Estimates, from a fitted model

ML-estimated compression modulus [GPa]:
Ag2FeGe 110
NaAl(GeO3)2 115
Ni3Ag 154
SnB15 189
P63/mmc Ta2GaN 244
RbGaTiO4 47.3
ISbS5 14.3
LiYb3Br10 19.7
YFe4P11.5Ge0.5 152
Zr2MgN 115
TlCrO2 116
Al0.61Cu0.092Ag0.368Co0.93 155
Zn2CdGa4S9 52
Cs2Na3S3Cl2F23 13.0
NaAl0.56Fe0.44Si2O6 100
V0.9Cr0.1 168
LaGa0.12Ni4.88 135
CrN2 (chromium dinitride) 332
Na2NiSnO5 89
K2MoO3 47.6
P6/mmm Al0.445In0.445B2 153
YCaN2 118
Si13N2 102
P21 Co(ClO3)2 22.7
VGa 145
C2/m TiO3 89
SmPt4Sb12 100
P-31c YInTeO6 144
MoS (molybdenum monosulfide) (Pm-3m) 134
CuSe3Ge 33.2
Mn7Ba3O15 115
Re3O 352